Source of all values: a machine-learned model estimating the named method's output, not calculations or measurements. Some random noise has been added.

For the pairing energy (isolated neutral defects minus neutral pair, positive if bound) of the Be-on-Si substitution as a nearest neighbour of a substitutional Bi atom in silicon, ML-predicted HSE06 yields 2.3 eV.
System: an interstitial Ag atom directly beside Ga occupying one Ge site in SiGe; functional: ML-predicted HSE06; neutral-pair binding energy: about 1.45 eV.
As for the defect in Si made by adding an interstitial W atom to the Bi3V complex, the sequential binding energy (energy with which the preformed neutral cluster holds one further neutral interstitial) with ML-predicted HSE06 comes out at 1.5 eV.
Going by ML-predicted HSE06, the binding energy (energy released when two neutral defects form a neutral pair) for the 1NN complex of Ru occupying one Ge site with a substitutional Mo atom in germanium should be 1.1 eV.
Turning to interstitial Li trapped by a vacancy decorated with two Mg on adjacent substitutional sites in silicon, the ML-predicted HSE06 interstitial trapping energy (energy before capture minus energy after, neutral charge states throughout) amounts to 0.65 eV.
